Estimated by a model fitted to DFT

surrogate r2SCAN+rVV10 predicts that a RuAl(110)/rock salt-structured NbC(001) stack (remark: this method has passed no lab check, and failed one on pairs that react) has an interfacial cleavage energy of 2.98 J m-2.